Estimates for ideal, clean interfaces

Compound & Theory & Work of separation [J/m²] \\
\hline
Cs(111) covered by Sb₂Te(0001) & ML-r2SCAN+rVV10 & 0.69 \\